Neural-network predictions (not first-principles results)

orthorhombic MgSr2Sb2 [Cmc2_1]
functional: ML-HSEsol
ε(0): 14

triclinic ZnB2Ti3O10 [P-1]
functional: ML-DFT-r2SCAN
high-frequency dielectric constant: 5.0

bilayer MnTe2
functional: ML-r2SCAN+rVV10
remark: this method failed a lab check
interlayer separation energy: 0.38 J/m²

orthorhombic GaBa3PSe3 [Pmc2_1]
functional: ML-DFT-r2SCAN
r2SCAN-calculated ε_inf: 5.9

monoclinic InBeGeN3(010) surface [Cc]
functional: ML-DFT-r2SCAN
valence band maximum below the vacuum level: 5.6 eV

monoclinic Ir3Os2(112) surface [C2/c]
functional: ML-DFT-r2SCAN
surface energy per unit area: 2.9 J/m²

Fr2H2Br3F [Fmm2]
functional: ML-DFT-r2SCAN
predicted bandgap energy: 4.6 eV

AlxGa1−xAs (x = 0.1875)/GaAs1−xPx (x = 0.8125) interface, strained to GaAs (001)
functional: ML-HSE06 + SOC
remark: this method failed a lab check
barrier height for electrons going from the first layer to the second layer: 0.0 eV

tetragonal Mg4PtZn(100) surface [P4/mmm]
functional: ML-DFT-r2SCAN
surface energy per unit area: 1.0 J/m²

monolayer antimonene on Cu3Au(111)
functional: ML-r2SCAN+rVV10
unrelaxed work of adhesion: 1.1 J/m²

YGeTe4 [Cmc21], neutral Te vacancy, Te-rich
functional: ML-r2SCAN+D4
defect formation enthalpy ΔHf: 0.5 eV

copper cadmium germanium selenide (103) [I-42m] with a Nb3Te(100) [Pm-3n] overlayer
functional: ML-r2SCAN+rVV10 with HSE06 band edges
remark: this method failed a lab check
Ec − EF at the interface: 0.2 eV

W3Ir on a-Al2O3, with 7 interfacial O atoms per nm²
functional: ML-DFT-r2SCAN
remark: a learned potential made the glass; this method failed a lab check
effective work function (EWF): 5.1 eV

monoclinic Mn6As2Te3 [P2/c]
functional: ML-r2SCAN+rVV10
predicted bandgap energy: 0.6 eV

Ge37In8Te55 glass
functional: ML-r2SCAN+rVV10
remark: a learned potential made the glass
mass density: 5.6 g/cm3

tetragonal GaO [P4_2/m]
functional: ML-r2SCAN+rVV10
predicted bandgap energy: 2.8 eV